Surrogate-model predictions

a Rh(111)/rock salt-structured KCl(001) stack was studied in ML-estimated r2SCAN+rVV10 (remark: this method failed a lab check: a work of adhesion's change between two substrates), where its W_sep equals 0.54 J/m^2.

Within ML-estimated r2SCAN+rVV10, C40 NbGe2(10-10) on top of cementite-type Cr3C(001) is found to have a W_sep of 4.76 J/m^2.

Within ML-estimated r2SCAN+rVV10, orthorhombic CuTe(001) on top of cubic RbCaF3(100) (remark: this method failed a lab check: work of separation) is found to have a W_sep of 0.21 J/m^2.

orthorhombic Ru5Si3(010) on top of cubic Na2S(111) was studied in ML-estimated r2SCAN+rVV10 (remark: this method failed a lab check: work of separation), where its W_sep equals 1.03 J/m^2.

Within ML-estimated r2SCAN+rVV10, hexagonal Zr(10-11) on top of orthorhombic CuSbS2(001) (remark: this method failed a lab check: work of separation) is found to have a W_sep of 3.86 J/m^2.

Within ML-estimated r2SCAN+rVV10, Cmcm SrSn(111) on Fm-3m NiSi2(110) is found to have a W_sep of 1.45 J/m^2.

Within ML-estimated r2SCAN+rVV10, Fm-3m Tl2PtCl6(111) on P63mc InN(0001)A is found to have a W_sep of 1.22 J/m^2.

Within ML-estimated r2SCAN+rVV10, WC-type MoP(10-10) on top of cubic Mg2Ge(110) (remark: this method failed a lab check: work of separation) is found to have a W_sep of 1.67 J/m^2.

Within ML-estimated r2SCAN+rVV10, I4/mcm Mo5Si3(100) on Pnma Nb2C(100) is found to have a W_sep of 4.14 J/m^2.

Fm-3m Rh2P(111) on Cmcm InVO4(010) was studied in ML-estimated r2SCAN+rVV10 (remark: this method failed a lab check: work of separation), where its W_sep equals 1.02 J/m^2.

rhombohedral RbLaS2(10-14) on top of tetragonal PbTiO3(210) was studied in ML-estimated r2SCAN+rVV10, where its W_sep equals 1.18 J/m^2.

Within ML-estimated r2SCAN+rVV10, C15 HfMo2(100) on top of hexagonal NbN(10-11) is found to have a W_sep of 4.34 J/m^2.

Within ML-estimated r2SCAN+rVV10, bcc W(100) on top of CaCu5-type ThIr5(10-10) is found to have a W_sep of 5.73 J/m^2.

monoclinic ZrS3(001) on top of tetragonal Ba3SiO5(112) was studied in ML-estimated r2SCAN+rVV10, where its W_sep equals 0.39 J/m^2.

Within ML-estimated r2SCAN+rVV10, hexagonal Mg(10-10) on top of hexagonal Tm(10-11) is found to have a W_sep of 1.86 J/m^2.

tetragonal V8N(110) on top of bcc V(100) was studied in ML-estimated r2SCAN+rVV10, where its W_sep equals 5.28 J/m^2.